crystal & symmetry & system & method & remark & result \\
\hline
CdLaAgFeO$_6$ & P1 & - & ML-r2SCAN+U & - & G-modulus 40 GPa \\
cadmium aluminum oxide & P$\bar{3}$1m & - & ML-r2SCANh & without LO-TO splitting & highest Γ-point phonon frequency 842 1/cm \\
NaCaP & Pnma & (210) surface & ML-r²SCAN & - & ionization potential 3.9 eV \\
Pnma CaSnO3(010) on F-43m AlSb(110) & - & - & ML-r2SCAN+rVV10 with HSE06 band edges & - & valence band offset ΔE$_v$ (positive if lower in AlSb) -3.2 eV \\
Ga$_2$TeSe$_2$ & Immm & native Se interstitial (Se$_{\mathrm{i}}$) & ML-HSE06 & further charges may be stable & (-1/0) charge transition level above the VBM 1.3 eV \\
amorphous Ta70Y30 oxide & - & - & ML-r2SCAN+rVV10 & a learned potential made the glass & formation energy -3.3 eV atom⁻¹ \\
Al$_2$Rh$_3$S$_3$O$_{12}$F$_9$ & P$\bar{1}$ & - & ML-r²SCAN & - & static dielectric constant κ 5.8 \\
Fm$\bar{3}$m Pd(111)/Fm$\bar{3}$m CaTe(100) contact & - & - & ML-r2SCAN+rVV10 with HSE06 band edges & this method failed a lab check & n-type Schottky barrier height 0.9 eV \\
non-crystalline Ni-Ir-Ta-P (18 at.% Ir, 13 at.% Ta and 12 at.% P, balance Ni) & - & - & ML-r²SCAN & a learned potential made the glass; the modulus is about 15% above a fully relaxed glass's & Young's modulus (Y) 142 GPa \\
nickel(II) metavanadate & C2/m & - & ML-HSE06 & - & electronic contribution to the dielectric constant 5.0 \\
Al$_x$Ga$_{1-x}$P (x = 0.5)/AlAs$_{1-x}$P$_x$ (x = 0.9375) heterojunction on a (110) GaAs substrate & - & - & ML-HSE06 + spin-orbit coupling & this method failed a lab check & valence band offset ΔE$_v$ (positive if lower in AlAs$_{0.0625}$P$_{0.9375}$) 0.3 eV \\
Y3CoGa3 & C2/m & - & ML-r²SCAN & - & incompressibility 75 GPa \\
Ta$_7$MoGe$_{16}$(110) & P222 & - & ML-RPBE & - & DFT (RPBE) adsorption energy for H* -0.2 eV \\
ZrO$_2$ with a largely disordered ZnZr overlayer & - & - & ML-r²SCAN & a learned potential made the glass; this method failed a lab check & effective work function 3.6 eV \\
MoBeAs$_2$(10$\bar{1}$) & P2$_1$/m & - & ML-r²SCAN & - & electron work function 4.9 eV \\
bilayer NiI2 & - & - & ML-r2SCAN+rVV10 & this method failed a lab check & work of adhesion (W$_{ad}$) 0.23 J/m2 \\
Tl$_2$InTaS$_5$ & I4/mmm & Tl vacancy diffusion, ion charge: 1, path: the easiest & ML-HSE06 on a learned potential's paths & - & migration energy barrier 0.6 eV \\
ScTiNi & Pnma & - & ML-r²SCAN & - & estimated electronic band gap 0.0 eV \\
non-crystalline Ga-As (34 at.% As, balance Ga) & - & - & ML-HSE06 & a learned potential made the glass & estimated band gap (tail states excluded) 1.9 eV \\
Re3Fe on amorphous HfO2 with 2 O/nm² between them & - & - & ML-r²SCAN & a learned potential made the glass & work of separation with slabs frozen at the interface geometry 2.6 J/m2 \\
KAu$_2$ & R3m & - & ML-r²SCAN & - & resistivity ρ at 300 K 21 μΩ-cm \\
Ag2RuF2 & C2/m & F and Ru on each other's sites, charge: 0 & ML-r²SCAN & - & E$_f$ (close antisite pair) 2.5 eV \\
Li$_2$Cu$_2$VTe$_4$ & Imm2 & - & ML-r2SCAN+rVV10 & - & ħω_p 1.3 eV \\
Ag$_3$NSeO$_3$ & R3c & Se vacancy diffusion, ion charge: 2, path: the easiest & ML-HSE06 on a learned potential's paths & - & migration energy barrier 1.0 eV \\